compound & symmetry & system & method & remark & result \\
\hline
KMgP & P4/nmm & Pd on P's site & an ML model of the study of a defect (r2SCAN, against HSE06's band edges, with one trapped carrier's self-interaction removed) & further charges may be stable & ΔH_f of the defect at E_F = E_VBM + E_g/2 in its most favorable growth limit 1.53 eV \\
GdScAl₂O₆ & No. 26 & Si-for-Al substitution, at the chemical potential limit most favorable to the defect & ML-r2SCAN with HSE06 band edges & further charges may be stable & formation energy (E_F = E_g/2) 0.04 eV \\